AgGa0.3In0.7Se2 displays an ML-estimated band-gap energy of 1.5 electron volts.

Does anyone have the ML-estimated formation energy of Cl3Na3O14Te handy?
It's -0.77 eV/atom.

Similarly, the ML-estimated average atomic volume of Ir(OBr)2 is 19.65 Å³.

Worth remembering: Ru5S12Y3 (Ia-3d) has an ML-estimated thermal conductivity λ of 3.26 W/(m K).

Note that the room-temperature ML-estimated static dielectric constant ε_s of Cd0.25Be0.75As2 is 18.

The ML-estimated T_m of HfCu6Pd3Au, for what it's worth, is 1600 K.

Note that the room-temperature ML-estimated static dielectric constant of Hf0.1Ti0.9PbO3 (P4mm, #99) is 100.

Parameter used for Nd1.8Gd0.2SO2 (P-3m1) — ML-estimated band gap E_g: 4.34 eV

As for CsS0.21Tl0.63Cl3, its ML-estimated band gap is 2.8 eV.

Using SbI2? Its ML-estimated formation enthalpy is -0.20 eV/atom.

CuSbSCl2    ML-estimated room-temperature thermal conductivity    0.0101 W/(cm K)

For the model, Al0.95Si0.05As (F-43m, #216) gets an ML-estimated thermal conductivity of 32.5 W/m·K.

Room-temperature ML-estimated bandgap of Fe2.28Ni0.72O4 (Fd-3m, #227): 2.04 electron volts

Exercise 4. Use the fact that the ML-estimated melting point of GeLi2Te4Zn is 934 K.

Hi all, just a reminder that the ML-estimated lattice constant a of CaHfGe3O9 (P-6c2) is 7.24 Å.

The ML-estimated fundamental gap of Li3CaMnC3 takes the value 0.26 electron volts.